Estimates, from a fitted model

Columns: ML-estimated lattice constant a [Å]; ML-estimated bulk modulus K [gigapascals]; ML-estimated fusion temperature [K]
hexagonal As3 Ba3 Cl1 O12 Sr2 (P6₃/m, No. 176) 9.38 68 1800
tetragonal BaCo₂As₁.₉₅P₀.₀₅ (I4/mmm, No. 139) 3.952 69 1500
tetragonal Br1 Cl1 Sr1 (P4/nmm, No. 129) 4.987 35.1 1000
tetragonal Si1 Sn1 Te1 (P4/nmm, No. 129) 4.468 36.5 790
cubic Br6 K2 Pd1 (Fm3̄m, No. 225) 10.07 16.1 690
tetragonal Nb₀.₈Ta₀.₂LaS₄ (I4₁/amd, No. 141) 8.86 65 1600
cubic Ca12 Fe14 O33 (I4̄3d, No. 220) 6.015 134 1800
cubic Pt₀.₁₄Au₀.₈₆MnSb (F4̄3m, No. 216) 7.04 77 1100
cubic Ni1 Pd1 Sb6 (Im3̄, No. 204) 8.88 85 900
tetragonal As2 Mn2 Rb1 (I4/mmm, No. 139) 4.098 29.7 1300
P4212 InTa2O4F 5.804 104 1600
hexagonal Nd25 P33 Ru49 (P6̄m2, No. 187) 4.588 142 1900
R-3m Zn2Y3Sb3O14 8.56 169 1900
hexagonal Ba4 C3 F5 K3 O9 (P6₃mc, No. 186) 6.216 46.4 1200
rhombohedral Cu6 La4 S36 W9 (R3c, No. 161) 9.58 44.2 1200
tetragonal Ca1 O6 Sm1 Sr2 (I4/mmm, No. 139) 5.858 102 2000
tetragonal Ag1 Lu1 Te2 (I4₁/amd, No. 141) 7.20 45.7 1400
rhombohedral Al7 Lu1 Se3 (R3̄c, No. 167) 6.34 65 1300
cubic Mn1 Pd2 Si20 (Fd3̄m, No. 227) 10.48 112 1100
Fm-3m Zr0.29Hf0.71C0.96 4.507 234 3900
tetragonal Ca2 Cu2 Hg2 Ni1 S2 (I4/mmm, No. 139) 4.689 66 1100
cubic Ga1 N1 O9 P3 Rb3 (P2₁3, No. 198) 9.03 43.1 1100
hexagonal Ga43 W4 Yb6 (P6₃/mcm, No. 193) 9.92 81 980
tetragonal B2 Cd1 Ge1 S5 (I4/mcm, No. 140) 8.43 43.0 1100